Crystal & Space group & Theory & R(450 nm) [%] \\
\hline
Sr2Pt2Al & Ibam & ML-DFT-r2SCAN & 40.7 \\